# Values estimated by a neural network for real and hypothetical materials

* Zn3CrO6 in #113: ML-r2SCANh (remark: without LO-TO splitting) highest-frequency Γ mode without LO–TO splitting 934 cm-1